Predictions of a model fitted to DFT for known or invented materials.

Task: estimate the ML-r2SCAN+rVV10 result for Cu3Au(111) on BaWO4(001) (scheelite structure) (remark: this method failed a lab check).
Answer: interface separation energy 0.54 J m⁻²

Q: What does ML-r2SCAN+rVV10 give for Ca(111) on SiO2(111) (α-cristobalite structure) (remark: this method failed a lab check)?
A: The interface separation energy is 1.66 J m⁻².

Q: What does ML-r2SCAN+rVV10 give for the interface between Sb (0001) and La-ended La2SiO5 (010) (X1 oxyorthosilicate type) (remark: this method failed a lab check)?
A: The interface separation energy is 0.36 J m⁻².

Task: estimate the ML-r2SCAN+rVV10 result for the interface between Au (111) and BaF2 (110) (fluorite type) (remark: this method failed a lab check).
Answer: interface separation energy 0.38 J m⁻²